Surrogate-model predictions

| Crystal | Space group | System | Method | Remark | Result |
|---|---|---|---|---|---|
| quartz-type GeO2 | - | F on O's site next to In on Ge's site | surrogate HSE06 | shallow levels aren't counted | position of the +1/0 level above the VBM 0.51 eV |
| tetragonal SrTiO3 | - | Al replacing a Sr atom next to Mo on the Sr site | ML-estimated HSE06 | shallow levels aren't counted | E(0/-1) − E_VBM 3.3 eV |
| monoclinic HfO2 | P21/c | nearest-neighbor pair of a Cu_i interstitial and O on the Hf site | ML-estimated HSE06 | shallow levels aren't counted | transition level above valence band (-2/-3) 4.22 eV |
| beta-Si3N4 | - | H interstitial beside Zr in place of one Si atom | surrogate HSE06 | shallow levels aren't counted | -2/-3 level, VBM-referenced 5.54 eV |
| quartz (SiO2) | P3221 | sodium at a silicon site paired with a hydrogen atom at an interstitial site | ML-estimated HSE06 | shallow levels aren't counted | ε(0/-1) − E_V 2.4 eV |
| wurtzite AlN | - | Sb substituting for Al adjacent to one Fe atom in place of a host Al atom | ML-predicted HSE06 | shallow levels aren't counted | transition level above valence band (+2/+1) 2.15 eV |
| crystalline InGaZnO4, with Ga and Zn ordered in rows | - | Fe at a site normally held by In next to the Mg-on-In substitution | ML-estimated HSE06 | shallow levels aren't counted | energy of the 0/-1 transition above the valence band top 0.82 eV |
| 4H-SiC | P63mc | Li interstitial in the first coordination shell of Be occupying one Si site | ML-predicted HSE06 | shallow levels aren't counted | transition level above valence band (0/-1) 0.49 eV |
| BN | F-43m | nearest-neighbor pair of substitutional In on the B sublattice and C substituting for N | ML-predicted HSE06 | shallow levels aren't counted | +2/+1 ionization level above the VBM 0.2 eV |
| tetragonal rutile SnO2 | - | P on O's site next to Zn on Sn's site | ML-estimated HSE06 | shallow levels aren't counted | transition level above valence band (-1/-2) 2.83 eV |
| beta-Ga2O3 | C2/m | first-neighbour pair formed by one Ga atom in an interstitial position and a single F atom replacing O | ML-HSE06 | shallow levels aren't counted | position of the +4/+2 level above the VBM 3.04 eV |
| α-Al2O3 | R-3c | N_O substitutional defect and interstitial C on neighbouring sites | ML-predicted HSE06 | shallow levels aren't counted | location of ε(-1/-3) above the valence band edge 6.19 eV |
| Hf0.5Zr0.5O2 in hafnia's polar orthorhombic form, with Hf and Zr in alternate (001) planes | - | 1NN complex of a single O atom replacing Hf with La at a site normally held by Hf | ML-HSE06 | shallow levels aren't counted | transition level above valence band (+2/+1) 0.57 eV |
| diamond cubic Si | - | complex of interstitial Na and interstitial Si | estimated HSE06 | shallow levels aren't counted | position of the 0/-1 level above the VBM 0.93 eV |
| monoclinic ZrO2 | - | nearest-neighbour pair of a single Al atom replacing Zr and an extra Zr atom between lattice sites | surrogate HSE06 | shallow levels aren't counted | 0/-1 level, VBM-referenced 4.74 eV |
| bixbyite In2O3 | - | F on O's site next to P on O's site | surrogate HSE06 | shallow levels aren't counted | (+4/+2) level measured from the valence band maximum 1.4 eV |
| wurtzite GaN | - | Sc on Ga's site next to Sr on Ga's site | ML-estimated HSE06 | shallow levels aren't counted | energy of the +1/0 transition above the valence band top 0.29 eV |
| GaSb-I | - | Cl_Sb-Lu_Ga pair | ML-predicted HSE06 | shallow levels aren't counted | +2/+1 level relative to the VBM 0.3 eV |
| rhombohedral LaAlO3 | - | Cu on La's site next to Fe on Al's site | surrogate HSE06 | shallow levels aren't counted | -1/-2 level relative to the VBM 1.9 eV |
| anatase (TiO2) | - | Mo at a Ti site paired with a Si_O substitution | estimated HSE06 | shallow levels aren't counted | transition level above valence band (-1/-2) 3.55 eV |
| orthorhombic Si2N2O | - | nearest-neighbor pair of O in place of one N atom and Ge in place of one Si atom | ML-HSE06 | shallow levels aren't counted | position of the -1/-3 level above the VBM 6.51 eV |
| CuAu-I ordered InGaAs2 | P-4m2 | fluorine in place of one arsenic atom paired with tin at an indium site, an ordered alloy | ML-estimated HSE06 | shallow levels aren't counted | transition level above valence band (+1/-1) 0.62 eV |
| wurtzite BeO | - | Zn on Be's site next to interstitial H | ML-HSE06 | shallow levels aren't counted | (-1/-3) level measured from the valence band maximum 9.06 eV |
| rock-salt MgO | - | complex of N at an interstitial site and Ga on the Mg sublattice at nearest-neighbour separation | surrogate HSE06 | shallow levels aren't counted | thermodynamic charge transition level (0/-1) from the valence band 5.9 eV |
| hexagonal La2O3 | - | interstitial Li and C on the La sublattice on neighbouring sites | ML-HSE06 | shallow levels aren't counted | location of ε(+4/+3) above the valence band edge 0.31 eV |
| SiGe, ordered as zinc blende (the real alloy is random) | - | Sn on Ge's site next to a vacancy of Si | ML-predicted HSE06 | shallow levels aren't counted | +1/0 level, VBM-referenced 0.07 eV |
| zinc-blende GaP | F-43m | nearest-neighbor pair of a Cu interstitial and a vacancy on the P site | ML-estimated HSE06 | shallow levels aren't counted | transition level above valence band (+2/0) 0.8 eV |
| cubic Y2O3 | Ia-3 | nearest-neighbor pair of substitutional Ca on the Y sublattice and a C_Y substitution | estimated HSE06 | shallow levels aren't counted | transition level above valence band (+2/+1) 0.63 eV |
| zinc-blende InP | - | complex of an Ag_In substitution and a nickel interstitial | estimated HSE06 | shallow levels aren't counted | transition level above valence band (-1/-2) 1.04 eV |
| 2H-WS2 | P63/mmc | Ni on W's site next to Sb on W's site | ML-HSE06 | shallow levels aren't counted | transition level above valence band (-1/-2) 0.96 eV |
| wurtzite ZnO | - | vacant Zn site beside Te replacing an O atom | ML-HSE06 | shallow levels aren't counted | (-1/-2) level measured from the valence band maximum 2.02 eV |
| cubic BAs | - | nearest-neighbor pair of an extra, interstitial Cu atom and a Cr interstitial | ML-predicted HSE06 | shallow levels aren't counted | 0/-1 ionization level above the VBM 1.82 eV |